Read every value below as a machine-learned estimate of what the stated method would give, not as a calculation or measurement. Some random noise has been added.

For the phosphorus–arsenic complex (P_Si–As_O) in zircon-type hafnium silicate, the E_bind (positive = bound) for neutral pair from neutral constituents at the ML-estimated HSE06 level of theory is 4.0 eV.
In this work, the segregation energy per atom (most stable interface position minus a position inside the semiconductor) for the Ni interstitial at the interface of YIr on Si(001) (remark: an idealized interface) at the ML-estimated r2SCAN level is -1.8 eV.
For a defect pair of an Y monovacancy and interstitial Mn in C-type Y2O3, the ML-estimated HSE06 binding energy (neutral defects, isolated defects minus complex) is 8.75 eV.
Estimated binding energy for neutral defects (positive = bound) for the N_Ge–Li_Ge pair in zinc blende GeSi (ordered alloy structure) (ML-estimated HSE06): 1.8 eV.
At the ML-estimated r2SCAN level, the solute segregation energy (energy with the dopant at its preferred interface site less that with it in the semiconductor) for substitutional S at an interface site in the ZrGe/SiGe(110) stack (remark: an idealized interface) is -2.7 eV.
The ML-estimated HSE06 value of the E_bind (> 0 is attractive) for neutral pair from neutral constituents for a barium–lithium defect pair (Ba_In–Li_In) in zincblende indium phosphide is about 0.69 eV.
Result for Ga on a host lattice site at the Si(001) face beneath a layer of Ti$_{2}$In$_{5}$ (relaxed from COD 7222709) (remark: an idealized interface), ML-estimated r2SCAN level, best-site segregation energy (interface minus semiconductor interior): about -0.9 eV.
